Throughout this document, values are a machine-learned model's estimates of what the named functional would produce, not calculations or measurements. Some random noise has been added.

The work of separation (relaxed separated slabs minus the joined interface, per unit area, with the impurity on its preferred side) for the Rh(111)/IrO2(101) (rutile structure) interface with 1.3e15 atoms/cm² of C (remark: this method has passed no lab check, and failed one on pairs that react), according to estimated r²SCAN+rVV10, is 2.9 J/m².
The interfacial work of separation that estimated r2SCAN meta-GGA assigns to Al(001) on Al-ended AlB2(0001) (aluminium diboride structure) with Mg at an areal density of 3.2 nm^-2 between them (remark: not checked against measurements) is 1.7 J/m².
Estimated r2SCAN meta-GGA puts the film-substrate work of separation (including relaxation, with the impurity remaining on the surface where it is more stable) for the interface between Sc(0001) and MgAl2O4(001) (spinel structure) containing F at 7.7 atoms per nm² (remark: not checked against measurements) at about 0.12 J/m².
According to estimated r²SCAN+rVV10, the relaxed work of adhesion for the In(101)/HfSiO4(101) (zircon structure) junction incorporating Cl at 10.3 atoms per nm² (remark: this method failed a lab check: a work of adhesion's change between two substrates) equals about 0.81 J/m².
Entry for an overlayer of Ag(111) on ReB2(11-20) (rhenium diboride structure) with a sheet density of 2.7e14 Ti atoms per cm² at the buried interface (remark: this method has passed no lab check, and failed one on pairs that react): estimated r²SCAN+rVV10 relaxed separation energy per unit area = 2.7 J/m².
For Ir(001) on LaAlO3(11-20) (rhombohedral perovskite structure) with H at an areal density of 4.1 nm^-2 trapped beneath the film (remark: not checked against measurements), the estimated r2SCAN meta-GGA relaxed work of separation (impurity left on the energetically preferred surface) is 0.8 J/m².
Estimated r²SCAN+rVV10 | a film of NiAl(110) on BeAl2O4(100) (olivine structure) with B impurities at 5.2e14 cm⁻² at the interface (remark: this method failed a lab check: a work of adhesion's change between two substrates) | relaxed interfacial work of separation | 1.8 J/m²
At the estimated r2SCAN meta-GGA level, the relaxed separation energy per unit area for TiN(001) in contact with NiSi2(110) (fluorite structure) across an interface containing 8.6e14 N atoms per square centimetre (remark: not checked against measurements) is 1.74 J/m².
The estimated r2SCAN meta-GGA value of the relaxed work of separation (cost per unit area of detaching the film, with the impurity on the more favourable face) for Au(001) on NaF(001) (rock salt structure) with an amount of B equivalent to 1/2 ML trapped beneath the film (remark: not checked against measurements) is 0.3 J/m².
The estimated r²SCAN+rVV10 prediction for the film-substrate work of separation (including relaxation, with the impurity remaining on the surface where it is more stable) of TiO2-ended BaTiO3(001) (cubic perovskite structure) coated with Cu(001), with an amount of Si equivalent to 1/3 ML at the boundary (remark: this method failed a lab check: a work of adhesion's change between two substrates) is 1.7 J/m².
The entry for the Ag(001)-on-HfC(001) (rock salt structure) interface carrying 8.4 N atoms per square nanometre (remark: this method has passed no lab check, and failed one on pairs that react) records the estimated r²SCAN+rVV10 impurity-modified work of separation as about 1.3 J/m².
[estimated r²SCAN+rVV10] The relaxed work of separation for the Pb(001)/Y2SiO5(001) (X2 oxyorthosilicate structure) stack with 2.8 atoms/nm² of O between the layers (remark: this method failed a lab check: a work of adhesion's change between two substrates) is 1.20 J/m².
Evaluating the relaxed interfacial work of separation for CoSi(110) (FeSi structure) covered first with 4.9 H atoms per square nanometre and then with Cd(0001) (remark: this method has passed no lab check, and failed one on pairs that react) with estimated r²SCAN+rVV10 gives 1.2 J/m².
The predicted film-substrate work of separation (including relaxation, with the impurity remaining on the surface where it is more stable) for a layer of CuAu(101) on a substrate of B-ended NbB2(0001) (aluminium diboride structure) with C at an areal density of 12.0 nm^-2 sandwiched between them (remark: this method has passed no lab check, and failed one on pairs that react), using estimated r²SCAN+rVV10, is 0.82 J/m².
Within the estimated r²SCAN+rVV10 approximation, the relaxed work of separation for a layer of Au(111) on a substrate of RuO2(100) (rutile structure) with 1.2e15 atoms/cm² of B sandwiched between them (remark: this method has passed no lab check, and failed one on pairs that react) takes the value 0.9 J/m².
Estimated r2SCAN meta-GGA predicts the relaxed interfacial work of separation for Mo(110) bonded to B-ended TiB2(0001) (aluminium diboride structure) with 9.5e14 S atoms per square centimetre in between (remark: not checked against measurements) to be about 0.60 J/m².
